Values estimated by a neural network for materials that may not exist (not calculations)

| Crystal | Symmetry | System | Functional | Migration barrier [eV] |
|---|---|---|---|---|
| Sr5Sn2As6 | No. 55 | Sr_i diffusion, ion charge: 2, path: the easiest | ML-HSE06 on a learned potential's paths | 0.80 |
| Ga2V2O7 | No. 15 | Vac_O migration, ion charge: -2, path: the easiest | ML-r²SCAN+U on a learned potential's paths | 0.54 |
| KIrS2 | No. 164 | V_K migration, ion charge: 2, path: the easiest | ML-HSE06 on a learned potential's paths | 0.55 |
| Ag8Al7SbO16 | No. 1 | V_Ag migration, ion charge: 1, path: the easiest | ML-r²SCAN on a learned potential's paths | 0.42 |
| Y5Se2 | No. 15 | Se_i diffusion, path: the easiest | ML-r²SCAN on a learned potential's paths | 1.24 |
| ordered ZnSn0.25Ge0.75Sb0.5P1.5 | No. 148 | V_Zn migration, ion charge: 2, path: the easiest | ML-HSE06 on a learned potential's paths | 1.09 |
| SrGa2SeS3 | No. 70 | S_i diffusion, path: the easiest | ML-HSE06 on a learned potential's paths | 0.67 |
| Hf7WN8 | No. 225 | V_N migration, path: the easiest | ML-r²SCAN on a learned potential's paths | 2.98 |
| LiGa2AsSe2 | No. 119 | V_Ga migration, ion charge: 2, path: the easiest | ML-HSE06 on a learned potential's paths | 1.27 |
| TiSnO4 | No. 61 | Ti_i diffusion, ion charge: 2, path: the easiest | ML-HSE06 on a learned potential's paths | 1.85 |
| scandium(III) oxide (Sc2O3) | No. 206 | Sc_i diffusion, ion charge: 3, path: the easiest | ML-r²SCAN on a learned potential's paths | 1.85 |
| MgTaO | C2/m | Mg migration by the vacancy mechanism, path: the easiest | ML-r²SCAN on a learned potential's paths | 0.84 |
| Cd3SnO | No. 221 | O_i diffusion, path: the easiest | ML-r²SCAN+rVV10 on a learned potential's paths | 0.65 |
| Sr2Ge3O8 | P-3 | Ge migration by the vacancy mechanism, charge: 1, path: the easiest | ML-HSE06 on a learned potential's paths | 1.40 |
| HfFeGe2 | No. 11 | Ge_i diffusion, path: the easiest | ML-r²SCAN on a learned potential's paths | 0.43 |
| Sc2OSe2 | No. 14 | V_Se migration, ion charge: 2, path: the easiest | ML-HSE06 on a learned potential's paths | 1.13 |
| Cr2SeSI2 | No. 83 | V_Cr migration, ion charge: 2, path: the easiest | ML-r²SCAN+rVV10 on a learned potential's paths | 1.35 |
| Sr3SmRhO6 | R-3c | O migration by the vacancy mechanism, charge: -2, path: the easiest | ML-HSE06 on a learned potential's paths | 0.89 |
| Cu3(TeO3)Cl3 | No. 2 | V_Cu migration, ion charge: 2, path: the easiest | ML-HSE06 on a learned potential's paths | 0.65 |
| In2(ZrN2)3 | No. 167 | V_In migration, ion charge: 3, path: the easiest | ML-HSE06 on a learned potential's paths | 1.63 |
| MgAl2SnN4 | No. 121 | Mg_i diffusion, ion charge: 2, path: the easiest | ML-HSE06 on a learned potential's paths | 2.05 |
| CuAl | No. 221 | Cu_i diffusion, path: the easiest | ML-r²SCAN on a learned potential's paths | 0.16 |
| Zn2AlSbSe2 | No. 44 | Se_i diffusion, path: the easiest | ML-r²SCAN+rVV10 on a learned potential's paths | 0.60 |
| tribarium tungstate (Ba3WO6) | No. 9 | V_O migration, ion charge: -2, path: the easiest | ML-r²SCAN on a learned potential's paths | 0.63 |